Estimated by a model fitted to DFT

With surrogate r²SCAN+rVV10, we obtain for bcc Mo (111) on cubic CoAl (110) a work of separation of 4.2 J m⁻².
With surrogate r²SCAN+rVV10, we obtain for cubic TiRu (110) on monoclinic ZrS₃ (001) (remark: this method failed a lab check: work of separation) a work of separation of 3 J m⁻².
With surrogate r²SCAN+rVV10, we obtain for orthorhombic TiGe₂ (010) on hexagonal K₃Sb (0001) (remark: this method failed a lab check: work of separation) a work of separation of 0.6 J m⁻².
With surrogate r²SCAN+rVV10, we obtain for tetragonal Ta₂Si (101) on tetragonal LaCuOS (101) (remark: this method failed a lab check: work of separation) a work of separation of 2.2 J m⁻².
With surrogate r²SCAN+rVV10, we obtain for monoclinic HfSe₃ (001) on TiO₂ (112) [I4₁/amd] a work of separation of 0.3 J m⁻².
With surrogate r²SCAN+rVV10, we obtain for P63/mmc Hf(0001) on C2/c SnNb2O6(100) (remark: this method failed a lab check: work of separation) a work of separation of 2 J m⁻².
Calculations on hexagonal Ti₃Se₄ (101̄0) on cubic CsCl (110) with surrogate r²SCAN+rVV10 (remark: this method failed a lab check: work of separation) yield a work of separation of 0.7 J m⁻².